# A fitted model's guesses

formula & symmetry & theory & result \\
\hline
ReMnCr2O6 & R3 & ML-r2SCAN & magnon energy bandwidth 104 meV \\
hexagonal Ru(0001) grown on orthorhombic InGaN2(010) [wurtzite (10-10)] & - & ML-r2SCAN+rVV10 & minimum interfacial distance 2.07 Å \\
ScCuAl & #189 & ML-r2SCAN & absorptive part of the interband relative permittivity at 3 eV 11.4 \\
Ra2MoSeO4 & #3 & ML-r2SCAN & hole effective mass along c 1.65 mₑ \\
LaScIr4B4 & #12 & ML-r2SCAN & absorptive part of the interband relative permittivity at 0.5 eV 30.4 \\
MnIn2PSe2 & I-4m2 & ML-r2SCAN+rVV10 & pressure derivative of the band gap 34 meV/GPa \\
Ba3Fe6SiSeS12 & #66 & ML-r2SCAN+rVV10 & modulus of elasticity in tension 52 GPa \\
Mn2TaSbO6 & #14 & ML-r2SCAN+U & zone-center wavenumber νLO of the highest longitudinal mode 767 1/cm \\
La5Zr15Ga6Sb & #225 & ML-r2SCAN & electronic density of states at the Fermi level N(EF) 0.94 per eV per atom \\
Pd4Pt3Ga & C2/m & ML-r2SCAN & absorptive part of the interband relative permittivity at 2 eV 20.2 \\
Ag2HgSiSe2Te2 & #5 & ML-r2SCAN & piezoelectric stress coefficient e33 maximized over crystal orientation 0.58 C/m2 \\
rubidium vanadyl phosphate (RbVO(PO4)) & #62 & ML-r2SCAN+U & electron density-of-states effective mass 8.3 mₑ \\